Read every value below as a machine-learned estimate of what the stated method would give, not as a calculation or measurement. Some random noise has been added.

As for zinc-blende InP with an empty In lattice site sitting right next to one Cr atom in an interstitial position, the neutral-state binding energy with estimated HSE06 comes out at 4.64 eV.
For an adsorbed vanadium atom adjacent to one B atom adsorbed on the sheet in monolayer MoSe2 (remark: all defects neutral), the estimated HSE06 defect-pair binding energy is about 2.00 eV.
The pair binding energy (neutral charge states, negative if unbound) for one Nb atom in an interstitial position directly beside the Li-on-In substitution in In2O3, according to estimated HSE06, is 7.84 eV.
The estimated HSE06 result for the neutral-pair binding energy of interstitial Cl as a nearest neighbour of one In atom in place of a host Sn atom in litharge-type SnO is 1.5 eV.
When Si on the B sublattice with an extra W atom between lattice sites as its nearest neighbour in cubic BN is treated with estimated HSE06, the complex binding energy (sum of the two neutral formation energies minus that of the neutral pair) is 0.9 eV.
